Surrogate-model predictions

{"compound": "molybdenite (MoS2)", "space_group": "P63/mmc", "system": "C on S's site next to La on Mo's site", "method": "ML-estimated HSE06", "binding energy associated with C_S(0) + La_Mo(0) → C_S–La_Mo(0) [eV]": 1.09}
{"compound": "Y2O3", "system": "vacancy-mediated S_O (V_O partner) [+2], bixbyite", "method": "estimated r2SCAN", "energy barrier for diffusion (excluding formation) [eV]": 1.9}
{"compound": "silicon", "system": "Ge on the Si sublattice and the Ag-on-Si substitution side by side", "method": "ML-HSE06", "remark": "shallow levels aren't counted", "transition level below conduction band (+1/0) [eV]": 0.95}
{"compound": "alpha-Al2O3", "system": "complex of one Cl atom in place of a host O atom and an interstitial O atom at nearest-neighbour separation", "method": "ML-HSE06", "remark": "shallow levels aren't counted", "ε(+1/-1) above the valence band maximum [eV]": 3.68}
{"compound": "diamond", "system": "Bi on C moving with a neighbouring V_C, q = -2", "method": "estimated HSE06", "energy barrier for diffusion (excluding formation) [eV]": 9.8}
{"compound": "SiC", "space_group": "F-43m", "system": "Ta migration by the vacancy mechanism, 3C, on Si's site, paired with a vacancy of Si, charge -2", "method": "estimated r2SCAN", "diffusion barrier [eV]": 3.69}
{"compound": "HfZrO4", "space_group": "Pc", "system": "Ga_Hf-Te_O complex, an ordered alloy", "method": "ML-HSE06", "remark": "shallow levels aren't counted", "+3/+1 thermodynamic level (from VBM) [eV]": 1.69}
{"compound": "monoclinic HfO2", "system": "Li on Hf's site next to Sr on Hf's site", "method": "estimated HSE06", "remark": "shallow levels aren't counted", "energy of the -3/-5 transition above the valence band top [eV]": 2.66}
{"compound": "zinc-blende ZnSe", "system": "Sn on Zn's site next to a vacancy of Se", "method": "ML-HSE06", "fixed-charge binding energy (q = 0) [eV]": 1.55}
{"compound": "wurtzite GaN", "space_group": "P63mc", "system": "one Mg atom in place of a host Ga atom adjacent to substitutional Y on the Ga site", "method": "ML-predicted HSE06", "remark": "shallow levels aren't counted", "thermodynamic 0/-1 level above the valence band [eV]": 0.21}
{"compound": "α-quartz SiO2", "system": "interstitial Be next to interstitial N", "method": "ML-HSE06", "binding energy evaluated at mid-gap [eV]": 4.28}
{"compound": "zinc-blende InP", "system": "Mg on In's site next to interstitial Na", "method": "surrogate HSE06", "association energy for Mg_In(-1) + Na_i(+1) → Mg_In–Na_i(0) [eV]": 0.39}
{"compound": "beta-Si3N4", "system": "In_Si-Cr_i pair", "method": "estimated HSE06", "stabilization energy of the pair in In_Si(0) + Cr_i(+2) → In_Si–Cr_i(+2) [eV]": 1.83}
{"compound": "wurtzite AlN", "space_group": "P63mc", "system": "As substituting for N paired with substitutional Sn on the Al sublattice", "method": "ML-predicted HSE06", "remark": "shallow levels aren't counted", "thermodynamic +4/+3 level above the valence band [eV]": 0.04}
{"compound": "zinc-blende GaSb", "space_group": "F-43m", "system": "La_Ga-La_Ga pair", "method": "ML-estimated HSE06", "binding energy (positive if they attract) (La_Ga(0) + La_Ga(0) → La_Ga–La_Ga(0)) [eV]": -0.06}
{"compound": "bixbyite In2O3", "system": "nearest-neighbor pair of a V_In vacancy and a vacant indium site", "method": "ML-estimated HSE06", "energy gain upon v_In(-1) + v_In(0) → v_In–v_In(-1) [eV]": 1.48}
{"compound": "SnO", "system": "interstitially diffusing Zr [+4], tetragonal", "method": "ML-estimated r2SCAN", "activation energy for migration [eV]": 1.37}
{"compound": "InGaZnO4", "space_group": "P2/m", "system": "K on Ga's site next to La on Ga's site, an ordered alloy", "method": "ML-estimated HSE06", "binding energy for all-neutral constituents [eV]": 0.58}
{"compound": "A-type La2O3", "system": "Hf at a La site beside substitutional Ga on the La sublattice", "method": "ML-predicted HSE06", "charge-conserving binding energy for Ga_La(+1) + Hf_La(+1) → Ga_La–Hf_La(+2) [eV]": 0.16}
{"compound": "rutile SnO2", "space_group": "P42/mnm", "system": "Cu on Sn's site next to Ga on Sn's site", "method": "ML-predicted HSE06", "remark": "shallow levels aren't counted", "-2/-3 level, VBM-referenced [eV]": 2.09}
{"compound": "rhombohedral LaAlO3", "system": "Si on the Al sublattice paired with Ga on the La sublattice at nearest-neighbour distance", "method": "surrogate HSE06", "fixed-charge binding energy for Ga_La(-2) + Si_Al(+1) → Ga_La–Si_Al(-1) [eV]": 0.42}
{"compound": "HfSiO4", "space_group": "I41/amd", "system": "interstitial N atom in the +1 charge state, zircon-type", "method": "estimated r2SCAN", "migration barrier [eV]": 1.87}
{"compound": "Cu2O", "space_group": "Pn-3m", "system": "nearest-neighbour configuration of the Hf_Cu substitutional defect and an interstitial O atom", "method": "ML-predicted HSE06", "remark": "shallow levels aren't counted", "ε(0/-1) referenced to the valence band edge [eV]": 1.18}
{"compound": "bulk hexagonal BN", "system": "Fe on B's site next to interstitial Cu", "method": "surrogate HSE06", "binding energy with the Fermi level at mid-gap [eV]": 1.78}
{"compound": "diamond-cubic Ge", "system": "Sn on Ge's site next to interstitial Cr", "method": "ML-predicted HSE06", "binding energy (attraction positive) for Sn_Ge(0) + Cr_i(+1) → Sn_Ge–Cr_i(+1) [eV]": 0.08}
{"compound": "fluorite CaF2", "system": "complex of In on the Ca site and S in place of one F atom", "method": "estimated HSE06", "remark": "shallow levels aren't counted", "E(+1/0) − E_VBM [eV]": 3.66}
{"compound": "zinc-blende CdTe", "system": "nearest-neighbor pair of a carbon interstitial and titanium on the cadmium site", "method": "estimated HSE06", "neutral-state association energy [eV]": 0.59}
{"compound": "BeO", "system": "interstitial Br with charge +3, wurtzite", "method": "ML-estimated HSE06", "rate-limiting migration barrier [eV]": 2.6}
{"compound": "beta-Ga2O3", "space_group": "C2/m", "system": "nearest-neighbor pair of yttrium replacing a gallium atom and tellurium in place of one oxygen atom", "method": "ML-estimated HSE06", "equilibrium binding energy at mid-gap [eV]": -0.08}
{"compound": "rutile TiO2", "space_group": "P42/mnm", "system": "Sc_Ti substitution paired with an extra, interstitial F atom", "method": "ML-predicted HSE06", "remark": "shallow levels aren't counted", "0/-1 charge-state transition energy above the VBM [eV]": 0.72}
{"compound": "antiferrodistortive SrTiO3", "system": "first-neighbour pair formed by an extra Mn atom between lattice sites and one Cu atom in place of a host Sr atom", "method": "ML-estimated HSE06", "pair binding energy at total charge -1 [eV]": 0.82}
{"compound": "Y3Al5O12", "system": "+1 state of Cl_O with a neighbouring V_O, garnet", "method": "ML-estimated r2SCAN", "energy barrier for diffusion (excluding formation) [eV]": 3.36}